Calculated results with some random noise added

## bixbyite Y2O3, Si substituting for Y beside N at an O site
approximate HSE06 results
binding energy (positive if they attract) (N_O(-1) + Si_Y(+1) → N_O–Si_Y(0)): 1.61 eV